A fitted model's guesses (not simulated directly):

Within ML-r2SCANh, rhombohedral Si₂₄AsN₃₁ (R3m) is found to have a heat of formation of -1.16 eV per atom.